# Predictions of a model fitted to DFT for possibly hypothetical materials (not simulated directly)

Calculations on K2N3I in P4/mbm with ML-r2SCAN+rVV10 yield an estimated minimum direct band gap with spin-orbit coupling of 4.56 eV.